Learned estimates of DFT results for real and hypothetical materials (not simulated directly):

We ran ML-r2SCAN meta-GGA on Cs₂UAs₂S₆(111) [C2/m, no. 12] and found that its E_vac − E_VBM is 4.21 eV. When Y₁₀O₁₀TeSe₄(0001) [P3̄m1, no. 164] is calculated with ML-r2SCAN meta-GGA, the E_vac − E_VBM is 4.89 eV. When Ba₆SrCl₁₄(0001) [R3̄, no. 148] is calculated with ML-r2SCAN meta-GGA, the E_vac − E_VBM is 7.16 eV. We ran ML-r2SCAN+rVV10 on the (100) surface of RuAsTe [P21/c] and found that its E_vac − E_VBM is 5.18 eV. When the (13-3) surface of KNb2ICl9 [C2/c] is calculated with ML-r2SCAN+rVV10, the E_vac − E_VBM is 6.05 eV. When Rb₁₀O₃Br₄(101) [I4/mmm, no. 139] is calculated with ML-r2SCAN meta-GGA, the E_vac − E_VBM is 2.32 eV. We ran ML-r2SCAN+rVV10 on the (100) surface of SrLa5ZnW2Se13Cl5 [P-1] and found that its E_vac − E_VBM is 5.72 eV. When Y₂NiMnO₆(111) [P2₁/c, no. 14] is calculated with ML-r2SCAN meta-GGA, the E_vac − E_VBM is 6.03 eV.